Rough figures, taken from calculations and perturbed at random

We ran approximate HSE06 on substitutional Nb on the Zr site with an extra F atom between lattice sites as its nearest neighbour in monoclinic ZrO2 (remark: Nb_Zr–F_i can rearrange into a lower defect) and found that its transition level above valence band (+1/0) is 1.02 eV.